A fitted model's guesses for real and hypothetical materials:

ML-DFT-r2SCAN predicts that the amorphous Al2O3–Ga3Re interface (remark: a learned potential made the glass; this method failed a lab check) has an effective work function (EWF) of 3.91 eV.

an ML model of the study of a defect (r2SCAN+rVV10, against HSE06's band edges) gives a Sb(Te) center in ZnMgTe2 (Pmn21) (remark: further charges may be stable) a defect formation energy for a midgap Fermi level, minimized over the allowed atomic chemical potentials of 0.57 eV.

ML-r2SCAN+U predicts that WMnRa2O6 (Fm-3m) has a predicted band gap of 2.74 eV.

ML-r2SCAN+rVV10 predicts that Al-C metallic glass (32 at.% C, balance Al, 2.414 g/cc) (remark: a learned potential made the glass) has a ΔE_f of 0.14 eV/atom.

ML-DFT-r2SCAN predicts that BiCsSe2 (R-3m) has a static relative permittivity of 42.3.

ML-r2SCAN+rVV10 gives a film of AgMg(110) on Al2O3(11−20) (corundum type) (remark: this method failed a lab check) an interfacial work of separation of 1.29 J/m^2.

ML-r2SCAN+rVV10 with HSE06 band edges predicts that a film of Tl(0001) on rock salt-type LiCl(001) has a φ_Bn of 3.33 eV.

ML-DFT-HSE06 gives the (10-1) facet of Bi3AsSe3 (P21/m) (from the bulk band edges) an IP of 5.02 eV.

ML-DFT-HSE06 gives the (110) facet of AlGaInSb3 (P43) (from the bulk band edges) an IP of 4.86 eV.

ML-r2SCAN with HSE06 band edges predicts that a H(i) center in orthorhombic AlAgO2 (remark: further charges may be stable) has a donor level (+1/0) above E_v of 2.35 eV.

ML-DFT-r2SCAN gives Sr6Hf5TiO18 (Cmmm) (remark: without LO-TO splitting) an ω_max(Γ) of 850 cm^-1.

ML-DFT-HSE06 gives the (110) facet of NaCaMn2H2P3S12 (C2/c) (from the bulk band edges) an IP of 6.42 eV.

ML-DFT-r2SCAN gives Au5HfSc6 (P2/c) an enthalpy of formation of -0.71 eV/atom.

ML-r2SCAN+rVV10 gives a neutral Vac(S) center in Bi5Ba8S (I-4) (sulfur chemical potential at its upper limit) a defect formation energy of 4.40 eV.

ML-DD-r2SCANH with spin-orbit coupling gives PdSe2 (R-3m) a predicted band gap of 0.34 eV.

ML-DFT-r2SCAN gives Hg3BaNa4F12 (Im-3) a high-frequency dielectric constant ε_∞ (r2SCAN) of 2.48.